Properties predicted by machine learning for known or invented materials (not simulated directly).

CsBa2(N3)5 (space group P2/c) / ML-DFT-HSE06 / predicted band gap 5.1 eV
PbGeO2 (space group Pmn21) / ML-DFT-HSE06 / predicted band gap 2.0 eV
MnAs2O6 (space group Cmce, no. 64) / ML-DFT-HSE06 / predicted band gap 2.9 eV
TeSeO4 (space group Ima2, no. 46) / ML-DD-r2SCANH with spin-orbit coupling / predicted band gap 5.0 eV
K2S2O6 (space group P321) / ML-DFT-HSE06 / predicted band gap 6.9 eV
Ga8Sr3RaO16 (space group P21, no. 4) / ML-GW (G0W0 from r2SCAN) / predicted band gap 5.6 eV
Na17Mg2InSnC19O7 (space group P-1) / ML-DFT-HSE06 / predicted band gap 2.6 eV
Sc2Bi4Te4MoO21 (space group P21, no. 4) / ML-DFT-HSE06 / predicted band gap 3.3 eV
ZrAg3KSe4 (space group P-43m, no. 215) / ML-DFT-HSE06 / predicted band gap 2.2 eV
ZrPd2O6 (space group P-31m, no. 162) / ML-GW (G0W0 from r2SCAN) / predicted band gap 2.2 eV
Sn3O2Br2 (space group Pnma, no. 62) / ML-DFT-HSE06 / predicted band gap 2.5 eV
AlKCs2Cl6 (space group P21/c, no. 14) / ML-DFT-HSE06 / predicted band gap 6.4 eV
CuHfLa4CaGeO12 (space group P21/c, no. 14) / ML-DFT-HSE06 / predicted band gap 3.7 eV
C30H24CuF6O10S2 (space group P-1, no. 2) / ML-DFT-HSE06 / predicted band gap 3.6 eV
HfCa6O8 (space group Fm-3m, no. 225) / ML-DFT-HSE06 / predicted band gap 5.9 eV
Cu2AsSbS4 (space group Pmn21, no. 31) / ML-DFT-HSE06 / predicted band gap 1.3 eV
ZnCa2GeTe (space group P21/m, no. 11) / ML-DFT-HSE06 / predicted band gap 0.4 eV
La8ZnH8C8O14 (space group P-1, no. 2) / ML-GW (G0W0 from HSE06) / predicted band gap 5.3 eV
BeSnP2 (space group I-42d) / ML-evGW0 / predicted band gap 1.9 eV
Ca2Si5N8 (space group Pmn21, no. 31) / ML-GW (G0W0 from r2SCAN) / predicted band gap 5.4 eV
In8As7PSe24 (space group R-3, no. 148) / ML-DFT-HSE06 / predicted band gap 1.2 eV
ordered CaHf0.5Zr0.5S3 (space group P-31c, no. 163) / ML-DFT-HSE06 / predicted band gap 2.5 eV
Si20H28CuN10O8 (space group P-1) / ML-DFT-HSE06 / predicted band gap 3.0 eV
calcium cyanamide (space group I-42d, no. 122) / ML-DFT-HSE06 / predicted band gap 5.2 eV